Surrogate-model predictions

Calculations on a nearest-neighbor In_O–Y_Ga pair in IGZO in P2/m (an ordered alloy) with ML-hybrid DFT (HSE06) yield a pairing energy (isolated defects minus complex) for In_O••• + Y_Ga× -> (In_O–Y_Ga)••• of 0.57 eV.
With ML-predicted hybrid DFT (HSE06), we obtain for a nearest-neighbor Cl_O–F_O pair in tetragonal rutile tin dioxide a pairing energy (isolated defects minus complex) for Fermi level at the conduction band minimum of -0.19 eV.
Calculations on a nearest-neighbor Hf_Ga–Mg_Ga pair in gallium nitride with surrogate hybrid DFT (HSE06) yield a pairing energy (isolated defects minus complex) for Hf_Ga• + Mg_Ga′ -> (Hf_Ga–Mg_Ga)× of 0.54 eV.
With ML-estimated hybrid DFT (HSE06), we obtain for a nearest-neighbor Ca_Ga–Mg_Ga pair in beta-gallium oxide a pairing energy (isolated defects minus complex) for Fermi level at the conduction band minimum of -0.47 eV.
Calculations on a nearest-neighbor Fe_Sr–La_Sr pair in antiferrodistortive strontium titanate with ML-hybrid DFT (HSE06) yield a pairing energy (isolated defects minus complex) for neutral defects of 0.39 eV.
Calculations on a nearest-neighbor Cr_Si–Naᵢ pair in silicon with ML-estimated hybrid DFT (HSE06) yield a pairing energy (isolated defects minus complex) for Cr_Si× + Naᵢ• -> (Cr_Si–Naᵢ)• of 0.33 eV.
With ML-estimated hybrid DFT (HSE06), we obtain for a nearest-neighbor Sb_C–Sb_C pair in diamond (carbon) a pairing energy (isolated defects minus complex) for Sb_C• + Sb_C• -> (Sb_C–Sb_C)•• of -4.19 eV.
Calculations on a nearest-neighbor B_Hf–Li_Hf pair in monoclinic hafnium oxide with surrogate hybrid DFT (HSE06) yield a pairing energy (isolated defects minus complex) for B_Hf′ + Li_Hf× -> (B_Hf–Li_Hf)′ of 1.35 eV.
With ML-estimated hybrid DFT (HSE06), we obtain for a nearest-neighbor C_Si–Cl_Si pair in 4H-silicon carbide in P6₃mc a pairing energy (isolated defects minus complex) for neutral defects of 0.83 eV.
With ML-estimated hybrid DFT (HSE06), we obtain for a nearest-neighbor Fᵢ–Naᵢ pair in quartz (silica) in P3₂21 a pairing energy (isolated defects minus complex) for neutral defects of 6.76 eV.
Calculations on a nearest-neighbor In_Ge–Si_Ge pair in germanium with ML-hybrid DFT (HSE06) yield a pairing energy (isolated defects minus complex) for In_Ge′ + Si_Ge× -> (In_Ge–Si_Ge)′ of 0 eV.
With ML-hybrid DFT (HSE06), we obtain for a nearest-neighbor As_Zn–Nᵢ pair in zinc oxide a pairing energy (isolated defects minus complex) for Fermi level in the middle of the gap of 1.79 eV.
Calculations on a nearest-neighbor Fe_Ga–Cᵢ pair in gallium arsenide with ML-predicted hybrid DFT (HSE06) yield a pairing energy (isolated defects minus complex) for Fe_Ga′ + Cᵢ× -> (Fe_Ga–Cᵢ)′ of 0.62 eV.
With ML-hybrid DFT (HSE06), we obtain for a nearest-neighbor Nb_Al–V_Al pair in α-alumina a pairing energy (isolated defects minus complex) for Nb_Al•• + V_Al′′′ -> (Nb_Al–V_Al)′ of 3.12 eV.
Calculations on a nearest-neighbor F_O–Se_O pair in wurtzite beryllium oxide with ML-predicted hybrid DFT (HSE06) yield a pairing energy (isolated defects minus complex) for Fermi level in the middle of the gap of 0.24 eV.
Calculations on a nearest-neighbor Al_In–Beᵢ pair in cubic indium oxide with ML-predicted hybrid DFT (HSE06) yield a pairing energy (isolated defects minus complex) for Fermi level at the conduction band minimum of 0.43 eV.
Calculations on a nearest-neighbor N_S–Zr_W pair in 2H-tungsten disulfide with ML-hybrid DFT (HSE06) yield a pairing energy (isolated defects minus complex) for N_S× + Zr_W′ -> (N_S–Zr_W)′ of 0.54 eV.
Calculations on a nearest-neighbor Sr_Zr–Naᵢ pair in monoclinic zirconia with ML-hybrid DFT (HSE06) yield a pairing energy (isolated defects minus complex) for Sr_Zr′′ + Naᵢ• -> (Sr_Zr–Naᵢ)′ of 0.6 eV.
With estimated hybrid DFT (HSE06), we obtain for Al on Ca's site next to P on Ca's site in CaF2 in Fm-3m a pairing energy (isolated defects minus complex) for Al_Ca× + P_Ca′′′ -> (Al_Ca–P_Ca)′′′ of 1.65 eV.
With ML-estimated hybrid DFT (HSE06), we obtain for a nearest-neighbor F_As–Ni_Ga pair in CuAu-I ordered InGaAs₂ (an ordered alloy) a pairing energy (isolated defects minus complex) for neutral defects of 1.46 eV.
Calculations on a nearest-neighbor Sr_Al–Ti_Al pair in aluminum nitride with ML-hybrid DFT (HSE06) yield a pairing energy (isolated defects minus complex) for neutral defects of 3.21 eV.
With estimated hybrid DFT (HSE06), we obtain for a nearest-neighbor Ag_Hf–Ga_Hf pair in zircon-type hafnium silicate a pairing energy (isolated defects minus complex) for Fermi level at the valence band maximum of 0.22 eV.
Calculations on a nearest-neighbor Ba_Mo–Sn_Mo pair in 2H-molybdenum disulfide with surrogate hybrid DFT (HSE06) yield a pairing energy (isolated defects minus complex) for neutral defects of 0.92 eV.
Calculations on a nearest-neighbor Sc_La–Si_La pair in A-type lanthanum oxide with ML-estimated hybrid DFT (HSE06) yield a pairing energy (isolated defects minus complex) for Sc_La• + Si_La• -> (Sc_La–Si_La)•• of 0.36 eV.
Calculations on a nearest-neighbor Si_P–Oᵢ pair in indium phosphide with ML-estimated hybrid DFT (HSE06) yield a pairing energy (isolated defects minus complex) for Si_P′ + Oᵢ× + 3 h⁺ -> (Si_P–Oᵢ)•• of 0.6 eV.
With estimated hybrid DFT (HSE06), we obtain for Ga on Si's site next to S on Si's site in zinc-blende SiGe in F-43m (an ordered alloy) a pairing energy (isolated defects minus complex) for Ga_Si′ + S_Si• -> (Ga_Si–S_Si)× of 0.37 eV.
Calculations on a nearest-neighbor Ag_Cd–Kᵢ pair in cadmium telluride with surrogate hybrid DFT (HSE06) yield a pairing energy (isolated defects minus complex) for neutral defects of 1.8 eV.
Calculations on a nearest-neighbor Si_Ge–Cuᵢ pair in argutite (germanium dioxide) with ML-hybrid DFT (HSE06) yield a pairing energy (isolated defects minus complex) for Si_Ge× + Cuᵢ•• -> (Si_Ge–Cuᵢ)•• of 0.19 eV.
With estimated hybrid DFT (HSE06), we obtain for a nearest-neighbor Fe_Hf–Hᵢ pair in HZO in Pc (an ordered alloy) a pairing energy (isolated defects minus complex) for Fermi level at the conduction band minimum of -0.03 eV.
Calculations on a nearest-neighbor Ti_Ga–Zn_Ga pair in gallium antimonide with ML-hybrid DFT (HSE06) yield a pairing energy (isolated defects minus complex) for neutral defects of 0.99 eV.
With estimated hybrid DFT (HSE06), we obtain for a nearest-neighbor Ca_Si–Si_N pair in β-silicon nitride a pairing energy (isolated defects minus complex) for Ca_Si′ + Si_N• -> (Ca_Si–Si_N)× of 2.82 eV.